compound; theory; remark; gate threshold voltage shift [V]
amorphous SiO2–HfO2 dielectric stack incorporating a layer of Ti–Sn–O with cation fractions of 75% Ti and 25% Sn; ML-r²SCAN; "a learned potential made the glass; this method failed a lab check; the HfO2 is largely crystalline"; -0.13
VO_x-inserted amorphous SiO2/HfO2 at a cation dose of 3.6×10¹⁴ cm⁻²; ML-r²SCAN; "a learned potential made the glass; this method failed a lab check; the HfO2 is largely crystalline"; -0.23
amorphous SiO2/HfO2 with an oxide layer of 50% Nd and 50% Hg; ML-r²SCAN; "a learned potential made the glass; this method failed a lab check; the HfO2 is largely crystalline"; -0.74
amorphous SiO2–HfO2 dielectric stack incorporating a layer of Pb–Ti–O with cation fractions of 75% Pb and 25% Ti; ML-r²SCAN; "a learned potential made the glass; this method failed a lab check; the HfO2 is largely crystalline"; -0.74